Machine-learning estimates, not calculations

ZnSe (space group F-43m), interstitial Bi diffusion, zinc-blende, charge +1 | surrogate HSE06 | migration barrier 0.92 eV
Ta, Mg_Ta bound to a nearest-neighbour Ta vacancy, bcc | ML-r2SCAN | migration barrier 0.8 eV